| compound | functional | remark | threshold shift [V] |
|---|---|---|---|
| a-SiO₂/a-HfO₂ heterostructure with a ternary oxide interlayer of 75 cation% Be and 25 cation% Ti | ML-r2SCAN | a learned potential made the glass; this method failed a lab check; the HfO2 is largely crystalline | 0.117 |
| a-SiO₂/a-HfO₂ heterostructure with a ternary oxide interlayer of 75 cation% Y and 25 cation% V | ML-r2SCAN | a learned potential made the glass; this method failed a lab check; the HfO2 is largely crystalline | -0.314 |
| amorphous SiO2/HfO2 with an oxide layer of 75% Na and 25% Sc | ML-r2SCAN | a learned potential made the glass; this method failed a lab check; the HfO2 is largely crystalline | -1.308 |
| a-SiO₂/a-HfO₂ heterostructure with a ternary oxide interlayer of 75 cation% Yb and 25 cation% Li | ML-r2SCAN | a learned potential made the glass; this method failed a lab check; the HfO2 is largely crystalline | -0.505 |
| a-SiO₂/a-HfO₂ heterostructure with a ternary oxide interlayer of 50 cation% Ga and 50 cation% Ra | ML-r2SCAN | a learned potential made the glass; this method failed a lab check; the HfO2 is largely crystalline | -0.662 |
| amorphous SiO2/HfO2 with an oxide layer of 50% Cs and 50% W | ML-r2SCAN | a learned potential made the glass; this method failed a lab check; the HfO2 is largely crystalline | -1.230 |
| amorphous SiO2/HfO2 with an oxide layer of 75% C and 25% Nb | ML-r2SCAN | a learned potential made the glass; this method failed a lab check; the HfO2 is largely crystalline | -0.431 |
| a-SiO₂/a-HfO₂ heterostructure with a ternary oxide interlayer of 75 cation% Ge and 25 cation% Nb | ML-r2SCAN | a learned potential made the glass; this method failed a lab check; the HfO2 is largely crystalline | -0.105 |
| amorphous SiO₂/HfO₂ with a dipole layer of Bi oxide | ML-r2SCAN | a learned potential made the glass; this method failed a lab check; the HfO2 is largely crystalline | -0.719 |
| a-SiO₂/a-HfO₂ heterostructure with a ternary oxide interlayer of 75 cation% Tb and 25 cation% La | ML-r2SCAN | a learned potential made the glass; this method failed a lab check; the HfO2 is largely crystalline | -0.477 |
| a-SiO₂/(V,Tm)Ox/a-HfO₂ (interlayer with V:Tm = 50:50 and 3.6×10¹⁴ cations cm⁻²) | ML-r2SCAN | a learned potential made the glass; this method failed a lab check; the HfO2 is largely crystalline | -0.135 |
| a-SiO₂/a-HfO₂ heterostructure with a ternary oxide interlayer of 50 cation% Lu and 50 cation% P | ML-r2SCAN | a learned potential made the glass; this method failed a lab check; the HfO2 is largely crystalline | -0.267 |
| a-SiO₂/a-HfO₂ heterostructure with a ternary oxide interlayer of 75 cation% Pa and 25 cation% Li | ML-r2SCAN | a learned potential made the glass; this method failed a lab check; the HfO2 is largely crystalline | -0.410 |
| amorphous SiO2/HfO2 with an oxide layer of Ce, at 10.9×10¹⁴ cations/cm² | ML-r2SCAN | a learned potential made the glass; this method failed a lab check; the HfO2 is largely crystalline | -0.486 |
| a-SiO₂/a-HfO₂ heterostructure with a ternary oxide interlayer of 75 cation% Pr and 25 cation% Ho | ML-r2SCAN | a learned potential made the glass; this method failed a lab check; the HfO2 is largely crystalline | -0.552 |
| a-SiO₂/a-HfO₂ heterostructure with a ternary oxide interlayer of 75 cation% Nb and 25 cation% Eu | ML-r2SCAN | a learned potential made the glass; this method failed a lab check; the HfO2 is largely crystalline | -0.209 |
| a-SiO₂/a-HfO₂ heterostructure with a ternary oxide interlayer of 50 cation% B and 50 cation% U | ML-r2SCAN | a learned potential made the glass; this method failed a lab check; the HfO2 is largely crystalline | -0.282 |
| a-SiO₂/a-HfO₂ heterostructure with a ternary oxide interlayer of 50 cation% Po and 50 cation% Cs | ML-r2SCAN | a learned potential made the glass; this method failed a lab check; the HfO2 is largely crystalline | -1.613 |
| a-SiO₂/a-HfO₂ heterostructure with a ternary oxide interlayer of 75 cation% Ta and 25 cation% V | ML-r2SCAN | a learned potential made the glass; this method failed a lab check; the HfO2 is largely crystalline | -0.285 |
| a-SiO₂/a-HfO₂ heterostructure with a ternary oxide interlayer of 50 cation% Li and 50 cation% Ti | ML-r2SCAN | a learned potential made the glass; this method failed a lab check; the HfO2 is largely crystalline | -0.628 |
| a-SiO₂/a-HfO₂ heterostructure with a ternary oxide interlayer of 75 cation% Yb and 25 cation% Ho | ML-r2SCAN | a learned potential made the glass; this method failed a lab check; the HfO2 is largely crystalline | -0.289 |
| a-SiO₂/a-HfO₂ heterostructure with a ternary oxide interlayer of 75 cation% Dy and 25 cation% Na | ML-r2SCAN | a learned potential made the glass; this method failed a lab check; the HfO2 is largely crystalline | -0.805 |
| amorphous SiO2/HfO2 with an oxide layer of 75% Al and 25% Na | ML-r2SCAN | a learned potential made the glass; this method failed a lab check; the HfO2 is largely crystalline | -0.460 |
| a-SiO₂/a-HfO₂ heterostructure with a ternary oxide interlayer of 50 cation% Sr and 50 cation% Pa | ML-r2SCAN | a learned potential made the glass; this method failed a lab check; the HfO2 is largely crystalline | -0.555 |